Machine-learning estimates, not calculations

formula & theory & remark & work of separation [J/m²] \\
\hline
Fm-3m Au(111) on Im-3m Mo(110) & surrogate r²SCAN+rVV10 & - & 3.9 \\
Pm-3m HoRh(111) on Fm-3m Al(100) & surrogate r²SCAN+rVV10 & - & 3.5 \\
Au(111) bonded to ZrO₂(101) (tetragonal zirconia structure) & surrogate r²SCAN+rVV10 & this method failed a lab check: a work of adhesion's change between two substrates & 0.7 \\
orthorhombic Fe₃Al₂Si₄(010) with a β-Ta₂N(101̄0) overlayer & surrogate r²SCAN+rVV10 & - & 3.4 \\
cubic AlP(110) with a tetragonal Cu₂S(100) overlayer & surrogate r²SCAN+rVV10 & - & 0.9 \\
orthorhombic GeF₂(100) with an orthorhombic Pd₃S(001) overlayer & surrogate r²SCAN+rVV10 & this method failed a lab check: work of separation & 0.8 \\
hexagonal YCu₅(0001) with a rock-salt PaN(100) overlayer & surrogate r²SCAN+rVV10 & - & 2.2 \\
D022 NbGa₃(001) with a cubic LaRu₂(100) overlayer & surrogate r²SCAN+rVV10 & - & 3.6 \\
Pmmn CuTe(001) on R-3m KTbS2(10-11) & surrogate r²SCAN+rVV10 & this method failed a lab check: work of separation & 0.2 \\
cubic NaCl(110) with a monoclinic Pt₃Si(111̄) overlayer & surrogate r²SCAN+rVV10 & this method failed a lab check: work of separation & 0.6 \\
cubic BaZrO₃(110) with a pyrochlore Bi₂Ir₂O₇(110) overlayer & surrogate r²SCAN+rVV10 & this method failed a lab check: work of separation & 1.8 \\
cubic SrZrO₃(100) with a tetragonal WSi₂(001) overlayer & surrogate r²SCAN+rVV10 & this method failed a lab check: work of separation & 1.6 \\
chalcopyrite AgGaTe₂(110) with a cubic FeNi₃(110) overlayer & surrogate r²SCAN+rVV10 & this method failed a lab check: work of separation & 2.3 \\
CsCl-type PrHg(110) with an orthorhombic Ni₂Ge(100) overlayer & surrogate r²SCAN+rVV10 & - & 2.6 \\
B2 YAg(110) with a cubic YIr₂(111) overlayer & surrogate r²SCAN+rVV10 & - & 2.9 \\
hexagonal LaCu₂(0001) with a trigonal NiTe₂(0001) overlayer & surrogate r²SCAN+rVV10 & - & 1.8 \\